Neural-network predictions for known or invented materials (not first-principles results):

Crystal  Method  Remark  Work of separation [J m-2]
Sn (100) deposited on Ca-terminated CaSnO3 (010) (orthorhombic perovskite type)  ML-r²SCAN+rVV10  this method failed a lab check  0.6
cubic SiC2N4 (100) grown on tetragonal Li2CN2 (213), coincidence cell 2  ML-r²SCAN+rVV10  this method failed a lab check  1.0